Values estimated by a neural network for known or invented materials.

[ML-r²SCAN] a-AlZr (atomic ratio Al:Zr = 78:22) (remark: a learned potential made the glass): mass density (ρ) = 4.19 g/cm^3
[ML-r²SCAN] a-CoAlZr (atomic ratio Co:Al:Zr = 71:18:11) (remark: a learned potential made the glass): mass density (ρ) = 7.46 g/cm^3
[ML-r2SCAN+rVV10] non-crystalline dipotassium oxide (remark: a learned potential made the glass): mass density (ρ) = 3.08 g/cm^3
[ML-r2SCAN+rVV10] non-crystalline Y–Al–Si–O–N (41.4 at.% Y, 3.8 at.% Al, 2.4 at.% Si, 12.1 at.% O and 40.4 at.% N) (remark: a learned potential made the glass): mass density (ρ) = 4.90 g/cm^3
[ML-r2SCAN+rVV10] non-crystalline Al–Te–Si–O (29.4 at.% Al, 5.7 at.% Te, 3.1 at.% Si and 61.8 at.% O) (remark: a learned potential made the glass): mass density (ρ) = 3.65 g/cm^3
[ML-r2SCAN+rVV10] amorphous Zn91Mg9 oxide (remark: a learned potential made the glass): mass density (ρ) = 5.27 g/cm^3
[ML-r2SCAN+rVV10] non-crystalline Hf–Lu–O (24.3 at.% Hf, 10.9 at.% Lu and 64.9 at.% O) (remark: a learned potential made the glass): mass density (ρ) = 9.41 g/cm^3
[ML-r2SCAN+rVV10] non-crystalline Ge–Te–O (23.7 at.% Ge, 9.7 at.% Te and 66.7 at.% O) (remark: a learned potential made the glass): mass density (ρ) = 4.45 g/cm^3